Compound, Space group, Theory, Remark, top zone-centre optical mode [cm⁻¹]
Mn2FeAsO6, #1, ML-r2SCAN+U, without LO-TO splitting, 681